# Learned estimates of DFT results for known or invented materials

Within ML-r²SCAN+rVV10, monoclinic Sc<sub>4</sub>In<sub>8</sub>Ge<sub>3</sub>S<sub>21</sub> in P2<sub>1</sub>/m (evaluated at temperature T = 300 K) is found to have a lattice thermal conductivity κ<sub>pure</sub> of isotopically pure material of 1.1 W m-1 K-1.
cubic Ba<sub>2</sub>VIn in Fm-3m was studied in ML-DFT (r2SCAN), where its plasma frequency ω<sub>p</sub> equals 2.4 eV.
Within ML-r²SCAN+rVV10, rhombohedral Sn<sub>3</sub>GeTe<sub>4</sub>(10-14) in R-3m is found to have an electron work function of 4.1 eV.
Ti and V on each other's sites in Ca3TiVO7 in I4mm (charge: 0) was studied in ML-r²SCAN+U, where its defect formation energy E<sub>form</sub> of a closely spaced antisite pair equals -0.4 eV.
the Y<sub>0.5</sub>Bi<sub>0.5</sub>Ga<sub>0.25</sub>Lu<sub>0.75</sub>O<sub>3</sub>/PbGe<sub>0.75</sub>Hf<sub>0.25</sub>O<sub>3</sub> heterojunction, (001) orientation, at the in-plane lattice constant of K<sub>0.5</sub>Na<sub>0.5</sub>NbO<sub>3</sub> was studied in an ML model of a dielectric-dependent hybrid with spin–orbit coupling (remark: this method failed a lab check), where its conduction-band offset (PbHf<sub>0.25</sub>Ge<sub>0.75</sub>O<sub>3</sub> minus Y<sub>0.5</sub>Bi<sub>0.5</sub>Ga<sub>0.25</sub>Lu<sub>0.75</sub>O<sub>3</sub>) equals -1.5 eV.
a crystalline HfOs gate electrode on HfO<sub>2</sub> was studied in ML-DFT (r2SCAN) (remark: a learned potential made the glass), where its work of separation with slabs frozen at the interface geometry equals 4.1 J/m2.
Within ML-DFT (r2SCAN), tetragonal TlSnF<sub>5</sub>(100) in P4<sub>2</sub>/m is found to have a surface energy per unit area of 0.2 J/m2.
orthorhombic PtAl<sub>4</sub>Ge<sub>5</sub> in Cmmm was studied in ML-DFT (r2SCAN), where its formation enthalpy equals -0.2 eV per atom.